Estimates, from a fitted model

Columns: ML-estimated band gap [eV]; ML-estimated microhardness [HV]; ML-estimated Young's modulus [GPa]; ML-estimated Debye temperature [K]; ML-estimated volume per atom [Å³]
SrCu0.9Zn0.1O2 is 1.36 614 144 410 13.8
CsAg5S0.3Te2.7 is 0.68 72 28.8 130 27
TaCuSe3 is 0.78 230 55 200 22
ZnSe0.27O0.73 is 2.40 340 100 360 14.5
Si0.95Sn0.05Sb is 1.05 240 54 230 27
Ca2ZnCu2S2O2 is 2.75 400 114 350 14.8
Se0.44Te0.56 is 0.92 90 37.6 150 30
BaV2Cu2Se8 is 0.74 220 37.3 190 24